Estimates for ideal, clean interfaces

Task: estimate the surrogate r2SCAN+rVV10 result for cubic BaO (100) with a tetragonal Y2BiO2 (001) overlayer (remark: this method failed a lab check: work of separation).
Answer: interfacial work of separation 1.3 J m⁻²

Q: What does surrogate r2SCAN+rVV10 give for C49 ZrSi2 (001) with an orthorhombic ZrGe2 (001) overlayer?
A: The interfacial work of separation is 3.2 J m⁻².